Neural-network predictions for materials that may not exist:

tungsten(110) in contact with B-terminated rhombohedral MoB2-type molybdenum diboride (0001) by ML-r²SCAN+rVV10 (remark: this method failed a lab check) → work of adhesion (capped at twice the metal surface energy) 5.3 J/m²
lead(111) in contact with matlockite-type lanthanum oxybromide (001) by ML-r²SCAN+rVV10 (remark: this method failed a lab check) → work of adhesion (capped at twice the metal surface energy) 0.244 J/m²
cadmium(0001) in contact with Zr-terminated aluminium diboride-type zirconium diboride (0001) by ML-r²SCAN+rVV10 (remark: this method failed a lab check) → work of adhesion (capped at twice the metal surface energy) 0.94 J/m²
CuPd(110) on Si3N4(0001) (β-silicon nitride structure) by ML-r²SCAN+rVV10 (remark: this method failed a lab check) → work of adhesion (capped at twice the metal surface energy) 2.10 J/m²
CuZn(110) in contact with rock salt-type sodium fluoride (001) by ML-r²SCAN+rVV10 (remark: this method failed a lab check) → work of adhesion (capped at twice the metal surface energy) 0.329 J/m²
magnesium(0001) in contact with bixbyite-type scandium oxide (110) by ML-r²SCAN+rVV10 (remark: this method failed a lab check) → work of adhesion (capped at twice the metal surface energy) 0.86 J/m²
ruthenium(0001) in contact with rhenium trioxide-type rhenium trioxide (110) by ML-r²SCAN+rVV10 (remark: this method failed a lab check) → work of adhesion (capped at twice the metal surface energy) 1.45 J/m²
tantalum(110) in contact with wurtzite-type zinc oxide (112̄0) by ML-r²SCAN+rVV10 (remark: this method failed a lab check) → work of adhesion (capped at twice the metal surface energy) 2.83 J/m²
gallium(010) in contact with rutile-type iridium oxide (101) by ML-r²SCAN+rVV10 (remark: this method failed a lab check) → work of adhesion (capped at twice the metal surface energy) 2.39 J/m²
Cu(111) on RuSi(110) (caesium chloride structure) by ML-r²SCAN+rVV10 (remark: this method failed a lab check) → work of adhesion (capped at twice the metal surface energy) 3.34 J/m²
rhenium(0001) in contact with titanium disilicide (001) (C49 type) by ML-r²SCAN+rVV10 (remark: this method failed a lab check) → work of adhesion (capped at twice the metal surface energy) 4.29 J/m²
magnesium(0001) in contact with tugarinovite-type molybdenum dioxide (1̄01) by ML-r²SCAN+rVV10 (remark: this method failed a lab check) → work of adhesion (capped at twice the metal surface energy) 1.40 J/m²
cobalt(0001) in contact with molybdite-type molybdenum trioxide (100) by ML-r²SCAN+rVV10 (remark: this method failed a lab check) → work of adhesion (capped at twice the metal surface energy) 1.11 J/m²
CuAu(101) on HfC(001) (rock salt structure) by ML-r²SCAN+rVV10 (remark: this method failed a lab check) → work of adhesion (capped at twice the metal surface energy) 2.19 J/m²
scandium trialuminide (111) in contact with caesium chloride-type ruthenium monosilicide (110) by ML-r²SCAN+rVV10 (remark: this method failed a lab check) → work of adhesion (capped at twice the metal surface energy) 2.91 J/m²
gallium(010) in contact with scheelite-type YLF(101) by ML-r²SCAN+rVV10 (remark: this method failed a lab check) → work of adhesion (capped at twice the metal surface energy) 0.346 J/m²
yttrium(0001) in contact with B-terminated rhenium diboride-type rhenium diboride (0001) by ML-r²SCAN+rVV10 (remark: this method failed a lab check) → work of adhesion (capped at twice the metal surface energy) 2.44 J/m²
CuPd(110) on ThO2(110) (fluorite structure) by ML-r²SCAN+rVV10 (remark: this method failed a lab check) → work of adhesion (capped at twice the metal surface energy) 1.26 J/m²
thallium(0001) in contact with antifluorite-type lithium oxide (110) by ML-r²SCAN+rVV10 (remark: this method failed a lab check) → work of adhesion (capped at twice the metal surface energy) 0.56 J/m²
Pb(001) on Ti-ended Ti2SC(0001) (211 MAX structure) by ML-r²SCAN+rVV10 (remark: this method failed a lab check) → work of adhesion (capped at twice the metal surface energy) 0.93 J/m²
Cu(111) on RhSi(110) (FeSi structure) by ML-r²SCAN+rVV10 (remark: this method failed a lab check) → work of adhesion (capped at twice the metal surface energy) 2.95 J/m²
nickel(111) in contact with ζ-Fe2N-type ditungsten carbide (101) by ML-r²SCAN+rVV10 (remark: this method failed a lab check) → work of adhesion (capped at twice the metal surface energy) 4.21 J/m²
Rh(001) on Hf-ended HfB2(0001) (aluminium diboride structure) by ML-r²SCAN+rVV10 (remark: this method failed a lab check) → work of adhesion (capped at twice the metal surface energy) 6.1 J/m²
Sn(100) on Pt2Si(101) (ThH2 structure) by ML-r²SCAN+rVV10 (remark: this method failed a lab check) → work of adhesion (capped at twice the metal surface energy) 1.20 J/m²